Crystal  Space group  System  Theory  Result
(201) orthorhombic Cu5Ge7 surface  No. 65  -  ML-r2SCAN  hydrogen adsorption energy calculated with the r²SCAN functional 0.0 eV
Y2NiThO6  P21/c  (112) surface  an ML model of the study of adsorption in HSE06 (starting from r2SCAN+rVV10's structures)  HSE06 adsorption energy of CO -0.7 eV